Properties predicted by machine learning for known or invented materials:

[ML-r2SCAN] LiRhS2 [R-3m], (10-11) surface: γ_surf = 0.80 J/m^2
[ML-r2SCAN] Ag2MgSiSe4 [Pc], (010) surface: γ_surf = 0.27 J/m^2
[ML-HSE06 + SOC] Al0.5Ga0.5As/ZnS0.1875Se0.8125 on GaAs(110) (remark: this method failed a lab check): ΔEv (Al0.5Ga0.5As relative to ZnS0.1875Se0.8125) = 0.82 eV
[ML-r2SCAN with HSE06 band edges] In4B6O15 [No. 146], O self-interstitial (O_i) (remark: further charges may be stable): charge-state transition level (0/+) referenced to the VBM = 0.83 eV